Machine-learning estimates for materials that may not exist (not first-principles results).

Crystal & Symmetry & Case & Theory & Result \\
\hline
Y2Pd6P3 & P-62m & - & ML-DFT (r2SCAN) & incompressibility 145 GPa \\
KTlCl4 & I4_1/a & - & ML-hybrid DFT (HSE06) & electronic contribution to the dielectric constant 2.91 \\
HgAl2GeAs4 & I-4 & (100) surface & ML-DFT (r2SCAN) & surface energy 0.72 J m-2 \\
Bi(0001) on Ca-ended CaSnO3(010) (orthorhombic perovskite structure) & - & - & ML-r2SCAN+rVV10 with HSE06 band edges & Schottky barrier Φ_n 1.36 eV \\
Cd2ZnS3 & Cmc21 & (010) surface & ML-r2SCAN+rVV10 & surface energy 0.57 J m-2 \\
Ti2Zn2Ni3Sn4 & P4_2/mmc & - & ML-DFT (r2SCAN) & shear modulus 50 GPa \\
zinc tin arsenide (ZnSnAs2) & I-42d & (101) face, from the bulk band edges & ML-DFT (r2SCAN) & ionisation energy 4.72 eV \\
Cs3Sb2I3F6 & P-3m1 & - & ML-hybrid DFT (HSE06) & predicted VBM–CBM gap 3.06 eV \\